film of Ti4P3 on InP(110) | ML-DFT (r2SCAN) | interfacial energy 0.9 J m-2
Ba3Ge4 (Cmcm), (110) surface plane | ML-DFT (r2SCAN) | surface formation energy 0.5 J m-2
Sm16Zn3Ge40Ru21 (R3m) | ML-DFT (r2SCAN) (remark: without LO-TO splitting) | highest Γ-point phonon frequency 295 1/cm
Sr2Rh4Sn3Sb (P-4m2) | ML-DFT (r2SCAN) | modulus of elasticity in shear 28 GPa
WZnTe glass (atomic ratio W:Zn:Te = 49:16:35) | ML-r²SCAN with HSE06's shift (remark: a learned potential made the glass; this method failed a lab check) | predicted Tauc optical gap 1.8 eV
Th(AsO4)Cl (P63mc) | ML-DFT (r2SCAN) | formation energy from the elements -2.5 eV/atom
Zn6GeO8 (Fm-3m) | ML-hybrid DFT (HSE06) | ε_∞ 3.9
GaSeBr (R3m) | ML-HSE06+D3 | predicted E_g 2.7 eV
Cs2SrU3Se8 (R3m) | ML-r²SCAN+rVV10 (remark: without LO-TO splitting) | highest Γ-point phonon frequency 209 1/cm
C14H14N8MnO2 (P21/c) | ML-r²SCAN+rVV10 | conduction-band effective mass 7 m₀
ScAgC2 (P4/nmm), (001) surface plane | ML-BEEF-vdW, on RPBE's structures | OH adsorption energy (BEEF-vdW) 0.0 eV
Al–Ba–O–N glass (27.7 at.% Al, 17 at.% Ba, 49.3 at.% O and 6.1 at.% N) | ML-r²SCAN+rVV10 (remark: a learned potential made the glass) | formation energy E_f -3.0 eV/atom